Properties predicted by machine learning (not simulated directly).

Formula	Space group	Theory	Resistivity times mean free path [×10⁻¹⁶ Ω m²]
Ag2 Fe1 Pd2	I4/mmm	ML-r2SCAN	11.3
Ca2 La3 Pd2 Pt3	Amm2	ML-r2SCAN	22.9
Ge3 Sc2 Y3	Cmcm	ML-r2SCAN	44.6
In6 Sb8 Sn1	P2/m	ML-r2SCAN	27.8
ZrAl3	R-3m	ML-r2SCAN	17.9
C1 Cr1 La2 Pd1	P4/mmm	ML-r2SCAN	23.5
Ga6 Pt1 Zn1	P4/mmm	ML-r2SCAN	10.5
Al6 Ni1 O24 Rh5 Ru3	I$\bar{4}$m2	ML-r2SCAN+U	103
In19 Sb6 Sc4 Zr2	C2/m	ML-r2SCAN+rVV10	26.2
Pd1 Ti2 W9	P4/mmm	ML-r2SCAN	13.9
Ca1 Mg2 Ni9	R$\bar{3}$m	ML-r2SCAN	13.6
Mg1 Ni12 Ti3	P4/mmm	ML-r2SCAN	28.3
Al1 Ga2 Ir9	P4/mmm	ML-r2SCAN	9.5
Nb5 Se8	C2/m	ML-r2SCAN	60.9
Sc3AlSi3	Cmcm	ML-r2SCAN	20.7
SrRhPtSb2	P4/nmm	ML-r2SCAN	16.4
As2 Mg12 Si3 Sn1	P$\bar{1}$	ML-r2SCAN	45.3
Ba3 Sn3 Zn1	C2/m	ML-r2SCAN	180
La3Pd2PtAl3	R-3m	ML-r2SCAN	19.0
PrCdGa	P-62m	ML-r2SCAN	101
Ag3 Mg2 Si1	Cm	ML-r2SCAN	15.9
Bi3 In4 Zn2	P$\bar{1}$	ML-r2SCAN+rVV10	15.3
AcPd	Pnma	ML-r2SCAN	19.5
Pt1 Sn6 Y2	Cmmm	ML-r2SCAN	20.6
As1 Ni1 P1 Pd2 Te2	P2$_1$/c	ML-r2SCAN	19.2
Ge1 Na6 Ni4 Ru3 Zn2	Imm2	ML-r2SCAN	22.3
Cu2 Fe1 Ga2	I4/mmm	ML-r2SCAN	11.4
Co5 Pt1	R$\bar{3}$m	ML-r2SCAN	7.6
Ba16Y15Zr5	I4/mmm	ML-r2SCAN	60.6
Ag5 Sb1	F$\bar{4}$3m	ML-r2SCAN	21.0
LuFeSi2Ir5	P-1	ML-r2SCAN	30.2
TaNb2Re3	P-3m1	ML-r2SCAN	15.2